Machine-learning estimates for possibly hypothetical materials (not calculations).

| Crystal | Symmetry | Case | Theory | Remark | Result |
|---|---|---|---|---|---|
| SrLaMgTaO6 | Pc | Li on Mg's site, in the growth that favours it most | ML-r2SCAN with HSE06 band edges | further charges may be stable | E_form (EF at midgap) -0.32 eV |
| tetragonal nickel(II) oxide | #129 | neodymium at the nickel position, at the defect's most favorable μ limit | ML-r2SCAN+rVV10 with HSE06 band edges | further charges may be stable | E_form (EF at midgap) 3.60 eV |
| tetragonal In2AlP3 | I-4m2, no. 119 | point defect In_i, under the most favorable growth conditions for the defect | ML-r2SCAN+rVV10 with HSE06 band edges | further charges may be stable | E_form (EF at midgap) 3.33 eV |
| hexagonal ZnS | P63mc, no. 186 | point defect As_S, under the most favorable growth conditions for the defect | ML-r2SCAN with HSE06 band edges | further charges may be stable | E_form (EF at midgap) 0.66 eV |
| FeTe2 | Pnnm | Mn on Fe's site | an ML model of the study of a defect (r2SCAN, against HSE06's band edges) | further charges may be stable | E_f(defect) at EF = (EV + EC)/2 for the most favorable chemical potentials 0.57 eV |
| rhombohedral ZnInAsSe | R3m, no. 160 | point defect O_i | an ML model of the study of a defect (r2SCAN+rVV10, against HSE06's band edges) | further charges may be stable | E_f(defect) at EF = (EV + EC)/2 for the most favorable chemical potentials 1.72 eV |
| tetragonal ordered MgSn0.5Ge0.5P2 | I-4, no. 82 | point defect Sb_Ge, under the most favorable growth conditions for the defect | ML-r2SCAN with HSE06 band edges | further charges may be stable | E_form (EF at midgap) 1.09 eV |
| FeGeSe | P213 | Se vacancy, in the growth that favours it most | ML-r2SCAN with HSE06 band edges | further charges may be stable | E_form (EF at midgap) 2.11 eV |
| orthorhombic Zn3Si2O7 | C2221, no. 20 | point defect O_Si, under the most favorable growth conditions for the defect | ML-r2SCAN with HSE06 band edges | further charges may be stable | E_form (EF at midgap) 6.90 eV |
| monoclinic ScSnSbS5 | C2/m, no. 12 | point defect S_i, under the most favorable growth conditions for the defect | ML-r2SCAN+rVV10 with HSE06 band edges | further charges may be stable | E_form (EF at midgap) 0.97 eV |
| Zn2Al2Se5 | C2 | As on Se's site | an ML model of the study of a defect (r2SCAN, against HSE06's band edges) | further charges may be stable | E_f(defect) at EF = (EV + EC)/2 for the most favorable chemical potentials 0.73 eV |
| orthorhombic Al5As3S3 | Pna21, no. 33 | point defect Ge_As | an ML model of the study of a defect (r2SCAN+rVV10, against HSE06's band edges, with one trapped carrier's self-interaction removed) | further charges may be stable | E_f(defect) at EF = (EV + EC)/2 for the most favorable chemical potentials 0.83 eV |
| B2O3 | Cmc21 | Te on O's site, in the growth that favours it most | ML-r2SCAN with HSE06 band edges | further charges may be stable | E_form (EF at midgap) 4.66 eV |
| tetragonal Hf3SiO8 | I-42m, no. 121 | point defect O_i, under the most favorable growth conditions for the defect | ML-r2SCAN with HSE06 band edges | further charges may be stable | E_form (EF at midgap) 2.08 eV |
| tetragonal KMg3GeAs | P4/nmm, no. 129 | point defect Cd_As, under the most favorable growth conditions for the defect | ML-r2SCAN with HSE06 band edges | further charges may be stable | E_form (EF at midgap) 1.37 eV |
| monoclinic Bi2Si2O7 | C2/m, no. 12 | point defect Pb_Bi, under the most favorable growth conditions for the defect | ML-r2SCAN with HSE06 band edges | further charges may be stable | E_form (EF at midgap) -0.15 eV |